Estimated by a model fitted to DFT

Calculations on the Cu_i-Fe_i associate in monoclinic ordered Hf0.5Zr0.5O2 (space group Pc) (ordered alloy phase) with ML-predicted DFT-HSE06 (remark: shallow levels aren't counted) yield a transition level above valence band (+3/+2) of 2.45 eV.